ML-r2SCAN gives a neutral Ag-site vacancy in VPd$_6$Ag [P4/mmm] (Ag-rich) a defect formation energy of 1.2 eV.
ML-r²SCAN with HSE06 band edges predicts that Mn replacing Zn in Zn$_3$Se$_2$S [Cc] (remark: further charges may be stable) has a transition level above valence band (0/-1) of 2.9 eV.
ML-r2SCAN predicts that La3Mn2USe6 [C2/m] has an energy of formation of -1.7 eV per atom.
ML-HSE06 + spin-orbit coupling predicts that the Ge/Si$_{0.125}$Ge$_{0.78125}$Sn$_{0.09375}$ heterojunction on a (001) Si$_{0.21875}$Ge$_{0.78125}$ substrate (remark: this method failed a lab check) has a hole barrier from the first layer into the second of -0.1 eV.
ML-r²SCAN+rVV10 gives amorphous Te$_{66}$As$_{23}$Ge$_{11}$ (remark: a learned potential made the glass) a Young's modulus of 20 GPa.
ML-r²SCAN+rVV10 gives the ZrSiS/1L-PbI$_2$ contact a unrelaxed work of separation of 0.2 J/m².
ML-r2SCAN predicts that Zr$_2$TcRh [Fm$\bar{3}$m] has a bulk modulus of 186 GPa.
ML-r2SCAN gives carbon in iridium at 500 K a free energy of segregation to grain boundaries of -1.2 eV.
ML-r2SCAN gives a (112)-oriented surface of CoRhIrPt [P4mm] a surface energy of 2.2 J/m².
ML-r2SCAN predicts that a (101)-oriented surface of K$_2$Cd$_3$(MnO$_3$)$_4$ [P2$_1$] (from the bulk band edges) has an ionization potential of 5.2 eV.
ML-r2SCAN gives a dilute Co solute in Rh [Fm-3m] a heat of solution from its element of 0.2 eV.
ML-r²SCAN+rVV10 gives Cs$_2$K$_2$Ag$_2$Ge$_4$RuS$_9$ [I4mm] a bulk modulus of 28 GPa.
ML-HSE06 gives a S antisite on the B site in Ag$_3$BS$_3$ [C2/c] (remark: further charges may be stable) a transition level above valence band (0/-1) of 0.7 eV.
ML-PBEsol gives Nb3Zn3Cu3IrPt2 [Fmm2] a shear modulus of 63 GPa.
ML-HSE06 + spin-orbit coupling predicts that the Ge/InP heterojunction on a (001) GaAs substrate (remark: this method failed a lab check) has a hole barrier from the first layer into the second of 0.8 eV.
ML-r2SCAN predicts that a (110)-oriented surface of Nb$_2$FeRh$_9$ [P4/mmm] has a surface energy of 2.6 J/m².
ML-r2SCAN predicts that In16Ga2Bi5 [R-3c] has a shear modulus of 8 GPa.
ML-r2SCAN predicts that TiSbPt6Se2 [Pa-3] has an energy of formation of -0.5 eV per atom.
ML-r2SCAN predicts that OYIn2 [Fm-3m] has a plasma frequency of 5.5 eV.
ML-r2SCAN gives a (10$\bar{2}$)-oriented surface of Zn$_2$OS [P2$_1$] (from the bulk band edges) an ionization potential of 6.2 eV.
an ML model of a dielectric-dependent hybrid + spin-orbit coupling gives the LaLuO$_3$/KNbO$_3$ heterojunction on a (001) SrZrO$_3$ substrate (remark: this method failed a lab check) a hole barrier from the first layer into the second of 0.0 eV.
ML-r²SCAN with HSE06 band edges predicts that a P antisite on the Al site in ordered AlAs$_{0.25}$P$_{0.75}$ [P$\bar{4}$3m] (remark: further charges may be stable) has a transition level above valence band (0/-1) of 2.1 eV.
ML-r²SCAN+U gives CsAcPdO3 [C2/m] (remark: without LO-TO splitting) a top optical phonon of 611 cm⁻¹.
an ML model of a dielectric-dependent hybrid + spin-orbit coupling gives La0.5Bi0.5ScO3/KTaO3 on BaZr0.5Ti0.5O3(001) (remark: this method failed a lab check) an electron barrier from the first layer into the second of -0.9 eV.